Predictions of a model fitted to DFT for possibly hypothetical materials (not simulated directly):

When Ta₂Cd₇ (0001) in No. 166 is calculated with ML-r2SCAN meta-GGA, the surface energy γ is 0.60 J m-2.